compound; symmetry; case; method; defect formation energy E_form of a closely spaced antisite pair [eV]
hexagonal Cu₃Sc; P6₃/mmc; Cu–Sc antisite pair, charge: 0; ML-r2SCAN; 1.6
CaHf4Si2C2; P-6m2; Si and Hf on each other's sites, charge: 0; ML-r2SCAN; 4.5
monoclinic C₁₆H₁₄MnN₈; P2₁/c; C–Mn antisite pair, charge: 0; ML-r2SCAN; 3.1
orthorhombic Ga₂Ta; Pnnm; Ga–Ta antisite pair, charge: 0; ML-r2SCAN; 2.7
tetragonal MgSe₂Zn; P-4m2; Mg–Zn antisite pair, charge: 0; ML-r2SCAN+rVV10; -0.1
Pd3Cs7; Im-3m; Pd and Cs on each other's sites, charge: 0; ML-r2SCAN; 2.1
tetragonal AgBi₅Sr₈; I-4; Ag–Sr antisite pair, charge: 0; ML-r2SCAN+rVV10; 2.1
tetragonal Ir₂LaSn₆Y; I4/mmm; Ir–Sn antisite pair, charge: 0; ML-r2SCAN; 2.2
MgPd3; Pm-3m; Mg and Pd on each other's sites, charge: 0; ML-r2SCAN; 0.6
tetragonal BaCu₂Sb₂; I4/mmm; Cu–Sb antisite pair, charge: 0; ML-r2SCAN; 1.7
orthorhombic Au₂CuSb₄; Cmcm; Cu–Sb antisite pair, charge: 0; ML-r2SCAN; 1.2
trigonal GeMgP; P-3m1; P–Mg antisite pair, charge: 0; ML-r2SCAN; 3.2